Cu3Au(100)/AlInP2(100) [zincblende (110)] Schottky contact | ML-r2SCAN+rVV10 with HSE06 band edges (remark: this method failed a lab check) | electron barrier: 1.07 eV
Bi3AlO6 (P1), neutral V_Bi center, Bi-rich conditions | ML-r2SCAN meta-GGA | formation energy: 5.21 eV
Ag7Zr6F31 (R-3) | ML-r2SCAN meta-GGA | bulk modulus: 88 GPa
MgB3W (P63/mmc), (11-20) surface | ML-r2SCAN meta-GGA | work function: 4.38 eV
Al2Sn2O7 (I4/m), (110) surface | ML-r2SCAN meta-GGA | ionization potential: 7.19 eV
P63/mmc Cd(0001) on F-43m CdTe(110) | ML-r2SCAN+rVV10 (remark: this method failed a lab check) | work of separation: 0.42 J/m²
bilayer Co2PtTe2 | ML-r2SCAN+rVV10 (remark: this method failed a lab check) | work of separation: 0.461 J/m²
In0.25Ga0.75As0.3125Sb0.6875/InAs heterojunction on a (001) GaAs substrate | ML-HSE06 with spin–orbit coupling (remark: this method failed a lab check) | hole barrier from the first layer into the second: 0.62 eV
Na2La2Cu(BO3)3 (P-1) | ML-r2SCAN meta-GGA | mean electron effective mass: 1.12 electron masses
Cr3Ga (Pm-3n), chromium diffusion via vacancies, path: the easiest | ML-r2SCAN on a learned potential's paths | migration barrier: 0.98 eV
ScIn3/InAlP2(001) contact | ML-r2SCAN meta-GGA | interface energy: 0.16 J/m²
Sr3CaBr8 (Cmce), (311) surface | ML-r2SCAN+rVV10 | surface energy: 0.33 J/m²
AgAuF4 (silver tetrafluoroaurate) (I4/mcm), S_F center | ML-r2SCAN with HSE06 band edges (remark: further charges may be stable) | transition level above valence band (+1/0): 0.68 eV
Ca4Sb2O (I4/mmm), Te_O center, in the growth environment that most promotes this defect | ML-r2SCAN+rVV10 with HSE06 band edges (remark: further charges may be stable) | formation energy with Fermi level in mid gap: 2.73 eV
Ba5In2SnN2 (P21/m) | ML-r2SCAN+rVV10 | estimated band gap: 0.00 eV
LaTa3O9 (P3m1) | ML-r2SCAN meta-GGA | static dielectric constant: 69